Estimated by a model fitted to DFT

Calculations on R-3m Pt3Te4(0001) on Fm-3m Pt(111) with surrogate r2SCAN+rVV10 yield a separation work of 2 J/m2.